Machine-learning estimates, not calculations

We ran estimated HSE on the complex formed by a vanadium interstitial and In replacing Hf in HfO₂ [Pca2₁] and found that its binding energy (positive if they attract) (In_Hf(-1) + vanadium_i(0) → In_Hf–vanadium_i(-1)) is 0.27 eV.

We ran ML-estimated HSE06 on substitutional Al on the Ca site immediately neighbouring an extra Cl atom between lattice sites in α-CaF2 and found that its binding energy (positive if they attract) (Al_Ca(+1) + Cl_i(+1) → Al_Ca–Cl_i(+2)) is 0.25 eV.

When the Ti_Si-Li_i pair in 4H-SiC is calculated with estimated HSE06, the binding energy at E_F = the conduction band's bottom is 1.06 eV.

We ran ML-estimated HSE06 on interstitial Be beside the Ga vacancy in InGaZnO4 [P2/m] (an ordered alloy) and found that its binding energy (positive if they attract) (v_Ga(-3) + Be_i(+2) → v_Ga–Be_i(-1)) is 4.34 eV.

When the 1NN complex of the O-on-Si substitution with Ga at a site normally held by Ge in SiGe, ordered as zinc blende (the real alloy is random) is calculated with ML-predicted HSE06, the binding energy, neutral complex from neutral partners is 1.4 eV.

When the La_Ga-Be_i complex in wurtzite GaN is calculated with estimated HSE06, the binding energy evaluated at the conduction band's bottom is 0.44 eV.

When Ta at a site normally held by Hf directly beside the Ge_Zr substitutional defect in Hf0.5Zr0.5O2 in hafnia's polar orthorhombic form, with Hf and Zr in alternate (001) planes is calculated with estimated HSE06, the binding energy with the Fermi level at mid-gap is 0.25 eV.

When a nearest-neighbor pair of substitutional Mo on the Sc sublattice and La in place of one Sc atom in cubic Sc2O3 is calculated with surrogate HSE06, the binding energy, neutral complex from neutral partners is 0.25 eV.

When Al substituting for Si and Zn at a site normally held by Si side by side in sinoite (Si2N2O) is calculated with estimated HSE06, the binding energy for E_F pinned at the valence band's top is 0.53 eV.

We ran ML-HSE06 on a complex of substitutional In on the B sublattice and substitutional W on the B sublattice in zinc-blende BAs and found that its binding energy (positive if they attract) (In_B(0) + W_B(+1) → In_B–W_B(+1)) is 0.09 eV.

When a complex of a Na_W substitution and a chlorine atom at an interstitial site in 2H-WSe2 [P63/mmc] is calculated with surrogate HSE06, the binding energy of the pair in charge state -1 is 1.81 eV.

We ran ML-estimated HSE06 on one Li atom in place of a host B atom adjacent to the Mn_i defect in bulk hexagonal BN and found that its equilibrium binding energy at the valence band's top is 2.31 eV.

We ran estimated HSE06 on one F atom in an interstitial position adjacent to an empty S lattice site in 2H-WS2 and found that its binding energy of the complex formed via v_S(0) + F_i(-1) → v_S–F_i(-1) is 0.78 eV.

When a complex of Al substituting for C and substitutional Cl on the C site at nearest-neighbour separation in diamond is calculated with ML-estimated HSE06, the neutral-state association energy is 5.12 eV.

When substitutional F on the O sublattice next to an O atom at an interstitial site in bixbyite In2O3 is calculated with ML-predicted HSE06, the neutral-state association energy is 0.34 eV.

We ran ML-estimated HSE06 on an extra Li atom between lattice sites immediately neighbouring a single Ga atom replacing Al in 2H-AlN and found that its energy released by the reaction Ga_Al(0) + Li_i(+1) → Ga_Al–Li_i(+1) is 0.08 eV.